Estimates, from a fitted model

For each compound: ML-estimated phononic thermal conductivity [W/(m K)]; ML-estimated melting point [K]; ML-estimated volume per atom [Å³]
NbSe = 14.0 1978 17.6
LiHoTe2 = 1.37 1604 28
CuGeSe2 = 3.51 911 22
TiFe2Ge = 25.5 1844 12.2
Eu0.8832Sr0.0768Fe4Sb11.94 = 1.60 1155 23
Yb0.94Fe2.4Ru1.6Sb12.07 = 1.26 1184 23
Er2NiSb2 = 3.27 1810 24
Na2Al2GeSe6 = 1.12 929 26